Machine-learning estimates, not calculations

| Crystal | Theory | Remark | W_sep [J/m²] |
|---|---|---|---|
| Cmce Ga(100) on P63/m Sr3GaN3(0001) | ML-predicted r2SCAN+rVV10 | this method failed a lab check: work of separation | 1.58 |
| IrSi(101) [Pnma]/GdNbO4(110) [C2/c] interface | ML-predicted r2SCAN+rVV10 | this method failed a lab check: work of separation | 1.21 |
| LaPb3(110) [Pm-3m]/TiRu(110) [Pm-3m] interface | ML-predicted r2SCAN+rVV10 | - | 2.39 |
| ZrSiS(001) [P4/nmm]/ZnSiN2(010) [Pna2_1] interface | ML-predicted r2SCAN+rVV10 | this method failed a lab check: work of separation | 1.78 |
| SiTe2(0001) [P-3m1]/TiGe2(010) [Fddd] interface | ML-predicted r2SCAN+rVV10 | - | 1.07 |
| Pnnm FeAs2(010) on Pnma Sr2Sn(100) | ML-predicted r2SCAN+rVV10 | - | 1.33 |
| MgPd(111) [Pm-3m]/CuI(111)B [F-43m] interface | ML-predicted r2SCAN+rVV10 | this method failed a lab check: work of separation | 1.19 |
| Gd2BiO2(001) [I4/mmm]/Pd7Se2(001) [P2_1/c] interface | ML-predicted r2SCAN+rVV10 | - | 3.34 |
| Al(110) [Fm-3m]/LiZnN(100) [F-43m] interface | ML-predicted r2SCAN+rVV10 | this method failed a lab check: work of separation | 1.78 |
| Fm-3m TbTe(100) on Pm-3m RbCaF3(110) | ML-predicted r2SCAN+rVV10 | this method failed a lab check: work of separation | 0.65 |
| Pm-3m MgAg(110) on Fm-3m Co2MnGe(110) | ML-predicted r2SCAN+rVV10 | - | 2.63 |
| Fm-3m SrO(100) on Pna21 MgSiN2(010) | ML-predicted r2SCAN+rVV10 | - | 2.08 |